Surrogate-model predictions for materials that may not exist

crystal; symmetry; theory; remark; minimum lattice contribution to the thermal conductivity [W/(m K)]
ZnGaON; #156; ML-r²SCAN; -; 1.51
Sr16VIn4Sn; Cm; ML-r²SCAN; probably metallic, and in good metals electrons carry most of the heat; 0.312
WMo2N; P-1; ML-r²SCAN; probably metallic, and in good metals electrons carry most of the heat; 1.33
Na4PuNpPb2F16; #14; ML-r²SCAN; -; 0.679
Zr6Al6Fe3N7; Fd-3m; ML-r²SCAN; probably metallic, and in good metals electrons carry most of the heat; 1.77
LaHfPt2; #123; ML-r²SCAN; probably metallic, and in good metals electrons carry most of the heat; 0.499
Y2CrZnV2O2; #115; ML-r²SCAN; probably metallic, and in good metals electrons carry most of the heat; 1.11
ErY2; #194; ML-r²SCAN; probably metallic, and in good metals electrons carry most of the heat; 0.438
ScVO2(GeO3)2; #14; ML-r²SCAN; -; 1.70
ZrWPt4; #12; ML-r2SCAN+rVV10; probably metallic, and in good metals electrons carry most of the heat; 0.820
C12H12CdN10O2; P21/c; ML-r2SCAN+rVV10; -; 1.02
ordered Mg0.8Zn0.2Ag; #123; ML-r²SCAN; probably metallic, and in good metals electrons carry most of the heat; 0.697
Pd6Ge5; #11; ML-r²SCAN; probably metallic, and in good metals electrons carry most of the heat; 0.799
CoSnNb2O8; P21; ML-r2SCAN+U; -; 1.54
Ba3MgP3HOF4; #19; ML-r²SCAN; -; 0.711
MnN; #225; ML-r²SCAN; probably metallic, and in good metals electrons carry most of the heat; 2.11
Sc2CuPt9; #123; ML-r²SCAN; probably metallic, and in good metals electrons carry most of the heat; 0.804
La4Co5Ni2AsPt3; #5; ML-r²SCAN; probably metallic, and in good metals electrons carry most of the heat; 0.618
MgAg2GeSe4; #23; ML-r2SCAN+rVV10; -; 0.407
K2AgRhF6; #225; ML-r²SCAN; -; 0.694
Li3Cr2Ni; #123; ML-r²SCAN; probably metallic, and in good metals electrons carry most of the heat; 1.07
Nb2Co2AlSb; #122; ML-r²SCAN; -; 1.15
ZrFe3Co5Si3; #119; ML-r²SCAN; probably metallic, and in good metals electrons carry most of the heat; 1.47
Li3MoN3; #9; ML-r²SCAN; -; 1.57